{"compound": "CrTi₃(PO₄)₆", "space_group": "R3", "method": "ML-r2SCAN", "effective mass (holes) [m₀]": 9.7}
{"compound": "InFe₂Sn₅As₄", "space_group": "Imm2", "method": "ML-r2SCAN", "compression modulus [GPa]": 59}
{"compound": "C12H8Br4Nd2O14", "space_group": "Pbam", "method": "ML-r²SCAN+rVV10", "electron band mass [m₀]": 5.5}
{"compound": "AlMgLuOx glass (Al:Mg:Lu = 65:28:7)", "method": "ML-r²SCAN+rVV10", "remark": "a learned potential made the glass", "Young's modulus E [GPa]": 137}
{"compound": "amorphous SiO2/HfO2 with an oxide layer of 50% La and 50% Mo", "method": "ML-r2SCAN", "remark": "a learned potential made the glass; this method failed a lab check; the HfO2 is largely crystalline", "shift in threshold voltage [V]": -0.442}
{"compound": "junction between GaAs and In₀.₁₈₇₅Al₀.₈₁₂₅P, pseudomorphic on InP(110)", "method": "ML-HSE06 + SOC", "remark": "this method failed a lab check", "valence band step from In₀.₁₈₇₅Al₀.₈₁₂₅P to GaAs [eV]": 0.74}
{"compound": "TiAl(101)/MgSiN₂(100) (β-NaFeO2 structure) interface", "method": "ML-r²SCAN+rVV10", "remark": "this method failed a lab check", "ideal work of separation (W_sep) [J m⁻²]": 2.53}
{"compound": "PdCH₅SBr₃", "space_group": "Pm", "method": "ML-r2SCAN", "effective mass (holes) [m₀]": 1.06}
{"compound": "ScNi/InGaAs₂(001) metal-semiconductor junction", "method": "ML-r²SCAN with HSE06 band edges", "remark": "this method failed a lab check", "electron injection barrier [eV]": -0.34}
{"compound": "Y–Si–Te glass (6 at.% Y, 20 at.% Si and 74 at.% Te)", "method": "ML-r²SCAN+rVV10", "remark": "a learned potential made the glass", "Young's modulus E [GPa]": 17.6}
{"compound": "BaLu₂O₄", "space_group": "Pnma", "method": "ML-r2SCAN", "r2SCAN high-frequency relative permittivity": 4.10}
{"compound": "P63/mmc La(0001) on Pmn21 Cu2CdSiS4(010)", "method": "ML-r²SCAN+rVV10", "remark": "this method failed a lab check", "separation work [J m⁻²]": 1.98}
{"compound": "Ga–As–Te glass (12 at.% Ga, 20 at.% As and 68 at.% Te)", "method": "an ML model of a learned potential", "ρ [g/cm3]": 5.42}
{"compound": "trigonal La₂O₃(011̄1) on BAs(111)B", "method": "ML-r²SCAN+rVV10", "remark": "this method failed a lab check", "separation work [J m⁻²]": 1.44}
{"compound": "Zr2PdO", "space_group": "Cmcm", "method": "ML-r²SCAN, quasi-harmonic to first order", "average linear CTE at room temperature (r2SCAN) [×10⁻⁶ K⁻¹]": 9.1}
{"compound": "InAlSeS", "space_group": "P3m1", "method": "ML-r²SCAN+rVV10", "remark": "without LO-TO splitting", "highest phonon wavenumber at q = 0 (without LO–TO splitting) [cm-1]": 427}
{"compound": "ZnSiOx glass (Zn:Si = 71:29)", "method": "an ML model of a learned potential", "ρ [g/cm3]": 3.61}
{"compound": "Sr₂LiAl₃C₅", "space_group": "P3̄1m", "system": "C vacancy (V(C)) diffusion, path: the easiest", "method": "ML-HSE06 on a learned potential's paths", "migration barrier [eV]": 2.14}
{"compound": "junction between GaAs₀.₃₁₂₅P₀.₆₈₇₅ and In₀.₃₁₂₅Al₀.₅Ga₀.₁₈₇₅P, pseudomorphic on Al₀.₁₂₅Ga₀.₈₇₅P(001)", "method": "ML-HSE06 + SOC", "remark": "this method failed a lab check", "valence band step from In₀.₃₁₂₅Al₀.₅Ga₀.₁₈₇₅P to GaAs₀.₃₁₂₅P₀.₆₈₇₅ [eV]": 0.40}
{"compound": "NiSiSO6", "space_group": "P42nm", "method": "ML-r2SCAN", "r2SCAN high-frequency relative permittivity": 4.01}
{"compound": "BaAl₂V₄Mo₈", "space_group": "Cm", "method": "ML-r2SCAN", "compression modulus [GPa]": 123}
{"compound": "Si0.40625Ge0.59375/Si0.78125Ge0.21875 on Si0.75Ge0.25(001)", "method": "ML-HSE06 + SOC", "remark": "this method failed a lab check", "valence band step from Si₀.₇₈₁₂₅Ge₀.₂₁₈₇₅ to Si₀.₄₀₆₂₅Ge₀.₅₉₃₇₅ [eV]": 0.38}
{"compound": "ZrSi₂S₆", "space_group": "C2/c", "method": "ML-r2SCAN", "effective mass (holes) [m₀]": 1.41}
{"compound": "NaC₄O₂N₂H₃S", "space_group": "C2/m", "method": "ML-r2SCAN", "effective mass (holes) [m₀]": 4.1}